CdHf3Pd2RhYb2 (P4/nmm, #129)
functional: ML-r²SCAN
interband imaginary permittivity ε″ at 5 eV: 8.20